Approximate values from a learned model for real and hypothetical materials:

a defect chalcopyrite ZnIn2Te4(100)/tetragonal SrS2(112) stack, fit 2 was studied in ML-r2SCAN+rVV10 (remark: this method failed a lab check), where its work of separation (WoS) equals 0.47 J/m².